Estimated by a model fitted to DFT

Calculations on Na on Ga's site next to interstitial Co in InGaZnO4 (P2/m) (an ordered alloy) with estimated HSE06 (remark: shallow levels aren't counted) yield a location of ε(+2/+1) above the valence band edge of 0.05 eV.
Calculations on the Br_O substitutional defect directly beside Si at a site normally held by Hf in polar orthorhombic HfO2 (Pca21) with ML-predicted HSE06 (remark: shallow levels aren't counted) yield a position of the +4/+3 level above the VBM of 0.47 eV.
With ML-predicted HSE06, we obtain for Al in place of one Ga atom paired with P substituting for As in zinc-blende GaAs a binding energy (positive if they attract) (Fermi level at the conduction band's bottom) of 0.04 eV.
Calculations on P interstitial in charge state +3 in SiC (3C) with surrogate HSE06 yield a diffusion barrier of 2.5 eV.
Calculations on arsenic substituting for aluminum next to interstitial fluorine in θ-Al2O3 with ML-estimated HSE06 yield a binding energy associated with As_Al(+1) + F_i(-1) → As_Al–F_i(0) of 0.94 eV.
With ML-estimated HSE06, we obtain for a F_i interstitial beside strontium replacing a zinc atom in zinc-blende ZnTe a complex binding energy for total charge -1 of 0.36 eV.
With ML-HSE06, we obtain for a complex of a B_Mg substitution and Ni in place of one Mg atom in rock-salt MgO a binding energy (positive if they attract) (B_Mg(+1) + Ni_Mg(-1) → B_Mg–Ni_Mg(0)) of 1.22 eV.
Calculations on In substituting for Mo adjacent to F occupying one S site in 2H-MoS2 with ML-estimated HSE06 (remark: shallow levels aren't counted) yield a location of ε(-1/-2) above the valence band edge of 1.32 eV.
Calculations on the Be_Zn-Mo_Zn pair in B4 ZnO with surrogate HSE06 yield a binding energy (attraction positive) for Be_Zn(0) + Mo_Zn(+2) → Be_Zn–Mo_Zn(+2) of 0.14 eV.
Calculations on Sr substituting for Cu beside a P_O substitution in Cu2O (Pn-3m) with ML-estimated HSE06 yield a reaction energy gain for P_O(+1) + Sr_Cu(+1) → P_O–Sr_Cu(+2) of 0.22 eV.
With ML-HSE06, we obtain for Nb substituting for In and a single C interstitial side by side in CuAu-I ordered InGaAs2 (an ordered alloy) (remark: shallow levels aren't counted) a +2/0 charge-state transition energy above the VBM of 0.23 eV.
Calculations on the Ba_Sn-Ta_Sn pair in rutile SnO2 (P42/mnm) with ML-HSE06 (remark: shallow levels aren't counted) yield a ε(0/-1) − E_V of 1.02 eV.
With ML-estimated HSE06, we obtain for the nearest-neighbour pair of one Cu atom in an interstitial position and H at an interstitial site in monoclinic ZrO2 (P21/c) (remark: shallow levels aren't counted) a E(+3/+2) − E_VBM of 2.08 eV.
Calculations on rhenium on the gallium site next to a silicon atom occupying a gallium site in β-Ga2O3 with ML-predicted HSE06 yield a binding energy (positive if they attract) (Re_Ga(+3) + Si_Ga(+1) → Re_Ga–Si_Ga(+4)) of -0.91 eV.
Calculations on C(O) diffusing via V(O) carrying total charge 0 in GeO2 (α-quartz) with ML-estimated HSE06 yield a migration barrier of 3.1 eV.
With ML-estimated HSE06, we obtain for an extra Na atom between lattice sites directly beside Na at an interstitial site in bixbyite Y2O3 (remark: shallow levels aren't counted) a transition level above valence band (+2/0) of 5.09 eV.
Calculations on substitutional I on the N site immediately neighbouring the Mg-on-Al substitution in wurtzite AlN with ML-estimated HSE06 (remark: shallow levels aren't counted) yield a transition level above valence band (+2/+1) of 0.08 eV.
With surrogate HSE06, we obtain for zirconium at an indium site beside sodium on the indium site in bixbyite In2O3 a pair binding energy (Na_In(-1) + Zr_In(+1) → Na_In–Zr_In(0)) of 0.7 eV.
With ML-HSE06, we obtain for the 1NN complex of a single Mn atom replacing Cd with an extra H atom between lattice sites in cubic CdTe a binding energy with pair and constituents neutral of 1.12 eV.
Calculations on W_int carrying total charge 0 in Si2N2O (Cmc21) (orthorhombic) with ML-HSE06 yield a rate-limiting migration barrier of 1.01 eV.
Calculations on Sr substituting for Hf and substitutional C on the O site side by side in Hf0.5Zr0.5O2 in hafnia's polar orthorhombic form, with Hf and Zr in alternate (001) planes with ML-estimated HSE06 yield a binding energy (positive if they attract) (C_O(+2) + Sr_Hf(-2) → C_O–Sr_Hf(0)) of 1.34 eV.
With ML-HSE06, we obtain for the C_Si substitutional defect immediately neighbouring B occupying one Zr site in zircon, ZrSiO4 a binding energy for all-neutral constituents of 1.17 eV.
With ML-estimated HSE06, we obtain for the Ga_La-In_La pair in rhombohedral perovskite LaAlO3 a pair binding energy (Ga_La(+1) + In_La(+1) → Ga_La–In_La(+2)) of 0.24 eV.
With ML-predicted r2SCAN, we obtain for diffusing Zr interstitials in the +4 charge state in Sc2O3 (Ia-3) (bixbyite) a long-range migration barrier of 2.32 eV.